Machine-learning estimates, not calculations

Ge on Si's site next to Nb on Si's site in alpha-quartz SiO2 in P3221 was studied in surrogate HSE06, where its fixed-charge binding energy (q = -1) equals 0.52 eV.